{"formula": "amorphous Si0.74Ti0.2Sr0.06O1.94", "xc": "ML-r²SCAN+rVV10", "remark": "a learned potential made the glass", "formation energy [eV atom⁻¹]": -3.1}
{"formula": "amorphous Fe0.64Nb0.06Si0.05P0.25", "xc": "ML-DFT (r2SCAN)", "remark": "a learned potential made the glass", "formation energy [eV atom⁻¹]": -0.2}
{"formula": "amorphous Ge0.46Zn0.28Ga0.26O1.59", "xc": "ML-r²SCAN+rVV10", "remark": "a learned potential made the glass", "formation energy [eV atom⁻¹]": -1.8}
{"formula": "amorphous Co35Zr41Ba24", "xc": "ML-DFT (r2SCAN)", "remark": "a learned potential made the glass", "formation energy [eV atom⁻¹]": 0.1}
{"formula": "amorphous Si0.67Al0.14Zn0.13B0.06O1.77", "xc": "ML-r²SCAN+rVV10", "remark": "a learned potential made the glass", "formation energy [eV atom⁻¹]": -2.8}
{"formula": "amorphous Si63Ta21B16 oxide", "xc": "ML-r²SCAN+rVV10", "remark": "a learned potential made the glass", "formation energy [eV atom⁻¹]": -2.9}
{"formula": "amorphous Ni38Zn37Ge19Si6 oxide", "xc": "ML-r²SCAN+rVV10", "remark": "a learned potential made the glass", "formation energy [eV atom⁻¹]": -1.7}
{"formula": "amorphous SiZrBCaOxNy (Si:Zr:B:Ca = 51:19:19:11, O:N = 63:37)", "xc": "ML-r²SCAN+rVV10", "remark": "a learned potential made the glass", "formation energy [eV atom⁻¹]": -2.3}